At the ML-r²SCAN level, the (201) surface of Ca2AgPuO6 [C2/m] shows a surface energy of 0.63 J/m². According to ML-r²SCAN, the (10-1) Y2Nb2C3 surface [C2/m, monoclinic] has a surface energy of 1.81 J/m². At the ML-r2SCAN+rVV10 level, the (10-1) KBiP2S6 surface [P21, monoclinic] shows a surface energy of 0.26 J/m². According to ML-r2SCAN+U, the (113) surface of Ra2MnPuO6 [Fmmm] has a surface energy of 0.90 J/m². At the ML-r²SCAN level, the (113) CsRaBiTeO6 surface [P42/mmc, tetragonal] shows a surface energy of 0.72 J/m². At the ML-GGA-PBEsol level, the (0001) surface of VCuBi3As [P63mc] shows a surface energy of 0.35 J/m². At the ML-r²SCAN level, the (11-1) CsPd15B2S2 surface [C2, monoclinic] shows a surface energy of 0.98 J/m². At the ML-r2SCAN+rVV10 level, the (001) surface of Bi5Te7 [P2221] shows a surface energy of 0.27 J/m². At the ML-r²SCAN level, the (021) Au4B surface [C2/c, monoclinic] shows a surface energy of 0.83 J/m². According to ML-r²SCAN, the (101) surface of Ti19N20 [P4/mmm] has a surface energy of 1.54 J/m². At the ML-r²SCAN level, the (013) surface of Sr2PdO3 [Immm] shows a surface energy of 1.01 J/m². According to ML-r²SCAN, the (130) RhGaAl2 surface [Cmcm, orthorhombic] has a surface energy of 1.21 J/m². According to ML-r2SCAN+rVV10, the (100) Rb3Nb2AsSe11 surface [Cc, monoclinic] has a surface energy of 0.23 J/m². At the ML-r²SCAN level, the (111) Cd2AuGaS4 surface [I-42m, tetragonal] shows a surface energy of 0.41 J/m². At the ML-r²SCAN level, the (023) MgHf2O5 surface [Cmcm, orthorhombic] shows a surface energy of 1.18 J/m². At the ML-r2SCAN+rVV10 level, the (101) PaPuS3 surface [Pnma, orthorhombic] shows a surface energy of 1.03 J/m². According to ML-r2SCAN+rVV10, the (10-14) Si2N surface [R-3m, rhombohedral] has a surface energy of 1.58 J/m². According to ML-r2SCAN+rVV10, the (100) NaLiTe surface [Pnma, orthorhombic] has a surface energy of 0.46 J/m². At the ML-r²SCAN level, the (10-1) ordered In0.5Ga0.5BO3 surface [P21, monoclinic] shows a surface energy of 1.02 J/m². According to ML-r²SCAN, the (110) HfYRuPdSb2 surface [Pmm2, orthorhombic] has a surface energy of 1.33 J/m². At the ML-r²SCAN level, the (010) surface of CuAlP2S6 [P21/c] shows a surface energy of 0.17 J/m². According to ML-r²SCAN, the (010) TbMnSi2 surface [Cmcm, orthorhombic] has a surface energy of 1.47 J/m². According to ML-r²SCAN, the (100) IrSi15C16 surface [P-42m, tetragonal] has a surface energy of 2.84 J/m². At the ML-r²SCAN level, the (310) KV8O14 surface [Pmc21, orthorhombic] shows a surface energy of 1.09 J/m². At the ML-r²SCAN level, the (111) KAu2Sn surface [Pnma, orthorhombic] shows a surface energy of 0.45 J/m². At the ML-r²SCAN level, the (101) PbMnO4 surface [Pnma, orthorhombic] shows a surface energy of 0.66 J/m². At the ML-r²SCAN level, the (211) trinickel tetraselenide surface [Pnma, orthorhombic] shows a surface energy of 0.54 J/m². At the ML-r²SCAN level, the (010) Li2BaSn surface [Pmmn, orthorhombic] shows a surface energy of 0.55 J/m². According to ML-r²SCAN, the (131) Ho3GaS6 surface [Cmc21, orthorhombic] has a surface energy of 0.69 J/m². According to ML-r²SCAN, the (221) Ni5PtZn6 surface [Cmmm, orthorhombic] has a surface energy of 1.64 J/m². According to ML-r2SCAN+rVV10, the (0001) K3Na3Y7Te14 surface [P3m1, trigonal] has a surface energy of 0.31 J/m². According to ML-r²SCAN, the (130) surface of SrRh2Sn3 [Cmcm] has a surface energy of 0.88 J/m².